# Neural-network predictions for known or invented materials

formula  space group  functional  resistivity times mean free path along worst axis [×10⁻¹⁶ Ω m²]
Zr6FeAl5  Cmmm  ML-r2SCAN  38